ML estimates for possibly hypothetical materials (not calculations).

* W3La on amorphous SiO2: ML-r²SCAN (remark: a learned potential made the glass; this method failed a lab check) effective work function 3.2 eV
* Co3Cd gate on a-Al2O3, with 2 interfacial O atoms per nm²: ML-r²SCAN (remark: a learned potential made the glass; this method failed a lab check) effective work function 4.5 eV
* CoPd gate on a-HfSiO4: ML-r²SCAN (remark: a learned potential made the glass; this method failed a lab check) effective work function 4.9 eV
* Bi3Ni on amorphous ZrO2 with 4.5 O/nm² between them: ML-r²SCAN (remark: a learned potential made the glass; this method failed a lab check) effective work function 4.8 eV
* NiZr gate on a-ZrO2: ML-r²SCAN (remark: a learned potential made the glass; this method failed a lab check) effective work function 3.7 eV
* largely disordered RuTl gate on a-ZrO2: ML-r²SCAN (remark: a learned potential made the glass; this method failed a lab check) effective work function 4.1 eV
* ZnIn gate on a-HfO2: ML-r²SCAN (remark: a learned potential made the glass; this method failed a lab check) effective work function 3.9 eV
* Mn gate on a-HfSiO4: ML-r²SCAN (remark: a learned potential made the glass; this method failed a lab check) effective work function 4.4 eV
* crystalline Nb3ZrN4 gate on a-HfSiO4: ML-r²SCAN (remark: a learned potential made the glass; this method failed a lab check) effective work function 4.3 eV
* InSb gate on a-ZrO2: ML-r²SCAN (remark: a learned potential made the glass; this method failed a lab check) effective work function 4.1 eV
* CrIr gate on a-Al2O3, with 7 interfacial O atoms per nm²: ML-r²SCAN (remark: a learned potential made the glass; this method failed a lab check) effective work function 5.8 eV
* crystalline TiAuN2 on amorphous HfO2: ML-r²SCAN (remark: a learned potential made the glass; this method failed a lab check) effective work function 4.3 eV
* Cr3Si on amorphous Al2O3: ML-r²SCAN (remark: a learned potential made the glass; this method failed a lab check) effective work function 4.1 eV
* InY gate on a-ZrO2, with 4.5 interfacial O atoms per nm²: ML-r²SCAN (remark: a learned potential made the glass; this method failed a lab check) effective work function 3.5 eV
* crystalline Ti3NbN4 on amorphous HfSiO4 with 2 O/nm² between them: ML-r²SCAN (remark: a learned potential made the glass; this method failed a lab check) effective work function 4.7 eV
* Co3Sb gate on a-Al2O3: ML-r²SCAN (remark: a learned potential made the glass; this method failed a lab check) effective work function 4.5 eV
* ScTi gate on a-HfO2: ML-r²SCAN (remark: a learned potential made the glass; this method failed a lab check) effective work function 3.4 eV
* crystalline Mo3TaC4 on amorphous ZrO2 with 7 O/nm² between them: ML-r²SCAN (remark: a learned potential made the glass; this method failed a lab check) effective work function 4.3 eV
* Sr3Si gate on a-HfSiO4: ML-r²SCAN (remark: a learned potential made the glass; this method failed a lab check) effective work function 3.6 eV
* crystalline AlIr gate on a-Al2O3: ML-r²SCAN (remark: a learned potential made the glass; this method failed a lab check) effective work function 4.4 eV
* Pd3Hf gate on a-SiO2: ML-r²SCAN (remark: a learned potential made the glass; this method failed a lab check) effective work function 4.3 eV
* GaMn gate on a-ZrO2: ML-r²SCAN (remark: a learned potential made the glass; this method failed a lab check) effective work function 4.0 eV
* Ta3Bi on amorphous Al2O3 with 2 O/nm² between them: ML-r²SCAN (remark: a learned potential made the glass; this method failed a lab check) effective work function 4.3 eV
* largely disordered Zr3Zn gate on a-ZrO2: ML-r²SCAN (remark: a learned potential made the glass; this method failed a lab check) effective work function 3.6 eV
* Mg3Ru on amorphous HfO2: ML-r²SCAN (remark: a learned potential made the glass; this method failed a lab check) effective work function 3.3 eV
* Os3Nb gate on a-ZrO2: ML-r²SCAN (remark: a learned potential made the glass; this method failed a lab check) effective work function 4.3 eV
* LaCa gate on a-SiO2: ML-r²SCAN (remark: a learned potential made the glass; this method failed a lab check) effective work function 3.0 eV
* ZrAl gate on a-Al2O3: ML-r²SCAN (remark: a learned potential made the glass; this method failed a lab check) effective work function 3.7 eV
* crystalline Ti3HfN4 gate on a-Al2O3: ML-r²SCAN (remark: a learned potential made the glass; this method failed a lab check) effective work function 3.3 eV
* PtV gate on a-HfO2: ML-r²SCAN (remark: a learned potential made the glass; this method failed a lab check) effective work function 4.2 eV
* Cr3Ta gate on a-ZrO2, with 4.5 interfacial O atoms per nm²: ML-r²SCAN (remark: a learned potential made the glass; this method failed a lab check) effective work function 4.1 eV
* Pd3Be gate on a-Al2O3, with 2 interfacial O atoms per nm²: ML-r²SCAN (remark: a learned potential made the glass; this method failed a lab check) effective work function 5.2 eV